Surrogate-model predictions for materials that may not exist:

Calculations on La3S6Sn (space group Cmc21) with ML-r2SCAN+rVV10 yield an estimated band gap of 0.00 eV.

With ML-r²SCAN, we obtain for the (11-20) surface of MgMnO2 (space group P3m1) an ionization energy of 4.08 eV.

Calculations on the CoAl(110)/rock salt-type KBr(001) interface with ML-r2SCAN+rVV10 (remark: this method failed a lab check) yield a work of separation of 0.33 J/m².

Calculations on the ZnO(000-1)–NbGe2 interface with ML-r²SCAN yield an interface energy of 1.12 J/m².